Machine-learning estimates, not calculations

Cl incorporated on the Se sublattice neighboring a Na interstitial defect in 2H-WSe2 (space group No. 194) was studied in estimated HSE06, where its binding energy (positive if they attract) (Cl_Se(+1) + Na_i(+1) → Cl_Se–Na_i(+2)) equals -0.36 eV.
In incorporated on the Si sublattice neighboring an O interstitial defect in beta-Si3N4 was studied in ML-estimated HSE06, where its binding energy (positive if they attract) (In_Si(0) + O_i(+1) → In_Si–O_i(+1)) equals 0.79 eV.
C incorporated on the N sublattice neighboring antisite N on the Al sublattice in AlN was studied in ML-estimated HSE06 (remark: shallow levels aren't counted), where its transition level above valence band (0/-1) equals 3.07 eV.
Within ML-estimated r²SCAN, B-vacancy-assisted migration of B-site Cd in zinc-blende BAs (space group No. 216) (q=0) is found to have a migration barrier of 3.69 eV.
Within surrogate HSE06, Be on C's site next to Ga on Si's site in 4H-SiC (space group P63mc) is found to have a binding energy (positive if they attract) (between neutral defects) of 1.43 eV.
Within estimated HSE06, Mo incorporated on the Ga sublattice neighboring antisite O on the Ga sublattice in monoclinic Ga2O3 is found to have a binding energy (positive if they attract) (Fermi level at the conduction band's bottom) of 1.19 eV.
Y incorporated on the Al sublattice neighboring a vanadium interstitial defect in alpha-Al2O3 (space group No. 167) was studied in estimated HSE06, where its binding energy (positive if they attract) (Y_Al(0) + vanadium_i(0) → Y_Al–vanadium_i(0)) equals 0.57 eV.
Within ML-HSE06, Br on O's site next to Si on Hf's site in monoclinic HfO2 (space group P21/c) is found to have a binding energy (positive if they attract) (Fermi level at mid-gap) of 1.6 eV.
Mn incorporated on the Y sublattice neighboring Si incorporated on the O sublattice in bixbyite Y2O3 was studied in surrogate HSE06, where its binding energy (positive if they attract) (between neutral defects) equals 2.82 eV.
Within ML-predicted HSE06, C on Si's site next to interstitial Si in zinc-blende SiGe (space group F-43m) (an ordered alloy) is found to have a binding energy (positive if they attract) (between neutral defects) of 1.26 eV.
F incorporated on the O sublattice neighboring Si incorporated on the Zr sublattice in HfZrO4 (space group No. 7) (compositionally ordered alloy) was studied in ML-HSE06, where its binding energy (positive if they attract) (between neutral defects) equals 0.71 eV.
C incorporated on the Ga sublattice neighboring Cl incorporated on the N sublattice in GaN was studied in estimated HSE06, where its binding energy (positive if they attract) (C_Ga(+1) + Cl_N(+2) → C_Ga–Cl_N(+3)) equals 0.35 eV.
Al incorporated on the Si sublattice neighboring Cd incorporated on the Si sublattice in α-quartz SiO2 (space group No. 154) was studied in ML-estimated HSE06 (remark: shallow levels aren't counted), where its transition level above valence band (+1/0) equals 0.58 eV.
Within ML-HSE06, substitutional In neighboring substitutional N in cubic diamond (C) is found to have a binding energy (positive if they attract) (In_C(0) + N_C(+1) → In_C–N_C(+1)) of 2.4 eV.
K incorporated on the Ga sublattice neighboring a P monovacancy in GaP was studied in surrogate HSE06 (remark: shallow levels aren't counted), where its transition level above valence band (-1/-3) equals 1.94 eV.
As migration by the interstitial mechanism in ZrO2 (space group P42/nmc) (tetragonal, charge +3) was studied in ML-estimated r²SCAN, where its migration barrier equals 2.02 eV.
Mo-vacancy-assisted migration of Mo-site La in Mo was studied in ML-predicted r²SCAN, where its migration barrier equals 1.8 eV.
Within ML-r²SCAN, Zn-vacancy-assisted migration of Zn-site Nb in zinc-blende ZnS (space group No. 216) (q=0) is found to have a migration barrier of 1.65 eV.
Within ML-predicted HSE06, O on Zn's site next to Ta on In's site in InGaZnO4 (space group P2/m) (an ordered alloy) is found to have a binding energy (positive if they attract) (O_Zn(+2) + Ta_In(+2) → O_Zn–Ta_In(+4)) of -0.71 eV.
Al incorporated on the Zr sublattice neighboring a Li interstitial defect in zircon (ZrSiO4) was studied in ML-predicted HSE06, where its binding energy (positive if they attract) (Al_Zr(-1) + Li_i(-1) → Al_Zr–Li_i(-2)) equals 0.03 eV.
A F interstitial defect neighboring a Li interstitial defect in hexagonal La2O3 was studied in ML-predicted HSE06, where its binding energy (positive if they attract) (F_i(0) + Li_i(+1) → F_i–Li_i(+1)) equals 0.27 eV.
Within surrogate HSE06, Fe interstitial migration in ordered zinc-blende InGaAs2 (space group No. 115) (q=0) is found to have a migration barrier of 0.28 eV.
Within ML-predicted HSE06, Be on La's site next to interstitial N in rhombohedral LaAlO3 (space group R-3c) is found to have a binding energy (positive if they attract) (Be_La(+1) + N_i(+2) → Be_La–N_i(+3)) of 2.71 eV.
Within estimated r²SCAN, Si-vacancy-assisted migration of Si-site Pd in Si (q=-1) is found to have a migration barrier of 1.21 eV.
Within ML-predicted HSE06, Sn incorporated on the Ti sublattice neighboring a F interstitial defect in anatase TiO2 (space group No. 141) is found to have a binding energy (positive if they attract) (Sn_Ti(0) + F_i(0) → Sn_Ti–F_i(0)) of -0.01 eV.
Be-vacancy-assisted migration of Be-site Ga in wurtzite BeO (space group No. 186) (q=-1) was studied in ML-r²SCAN, where its migration barrier equals 1.99 eV.
C incorporated on the O sublattice neighboring N incorporated on the O sublattice in MgO was studied in ML-predicted HSE06 (remark: shallow levels aren't counted), where its transition level above valence band (+3/+2) equals 2.31 eV.
Within surrogate r²SCAN, Te interstitial migration in bixbyite Sc2O3 (space group No. 206) (q=0) is found to have a migration barrier of 1.3 eV.
Within ML-predicted r²SCAN, vanadium migration by the interstitial mechanism in CdTe (space group F-43m) (zinc-blende, charge +2) is found to have a migration barrier of 0.99 eV.
Within ML-predicted HSE06, Mo incorporated on the Hf sublattice neighboring Ti incorporated on the Hf sublattice in zircon-type HfSiO4 (remark: shallow levels aren't counted) is found to have a transition level above valence band (0/-1) of 3.74 eV.
Within surrogate HSE06, a Cl interstitial defect neighboring a vanadium interstitial defect in GaAs is found to have a binding energy (positive if they attract) (Cl_i(+1) + vanadium_i(+1) → Cl_i–vanadium_i(+2)) of 0.5 eV.
Within ML-predicted HSE06, Ca incorporated on the Sn sublattice neighboring Na incorporated on the Sn sublattice in rutile SnO2 (space group No. 136) is found to have a binding energy (positive if they attract) (Ca_Sn(-2) + Na_Sn(-2) → Ca_Sn–Na_Sn(-4)) of -0.88 eV.